ordered Cs0.5Rb0.5TlF2 in P2/m / ML-r²SCAN / high-frequency dielectric constant ε_∞ 2.9
Ba3 Bi1 Ca2 O12 Pt1 Sr3 in R3m / ML-HSE06 / high-frequency dielectric constant ε_∞ 4.2
Li2PtO2 in Immm / ML-HSE06 / high-frequency dielectric constant ε_∞ 4.3
Fe2H3Br in P-3m1 / ML-HSE06 / high-frequency dielectric constant ε_∞ 5.7
PrAs3O9·3H2O in P-6 / ML-HSE06 / high-frequency dielectric constant ε_∞ 2.7
Ga4TiO8 in C2/m / ML-r2SCANh / high-frequency dielectric constant ε_∞ 3.9
Rb2GaSb4Se9 in P1 / ML-r²SCAN / electronic dielectric permittivity ε_el (r2SCAN meta-GGA) 7.2
Be2 Ca1 F1 Na1 O6 Y2 in Cc / ML-r²SCAN / high-frequency dielectric constant ε_∞ 3.3
Cs3KRu2O8 in P-3m1 / ML-r2SCANh / high-frequency dielectric constant ε_∞ 2.9
Gd2Ti4O11 in C2/c / ML-r²SCAN / electronic dielectric permittivity ε_el (r2SCAN meta-GGA) 4.9
O6 Pu2 Tl1 in P312 / ML-HSE06 / high-frequency dielectric constant ε_∞ 5.7
Fe1 Ge1 O4 Sb1 Se2 in P42nm / ML-r2SCAN+U and HSE06 / high-frequency dielectric constant ε_∞ 5.7